Machine-learning estimates, not calculations

Crystal & System & Method & Remark & Location of ε(+1/0) above the valence band edge [eV] \\
\hline
β-Ga2O3 & C at an O site next to Y substituting for Ga & surrogate HSE06 & shallow levels aren't counted & 2.71 \\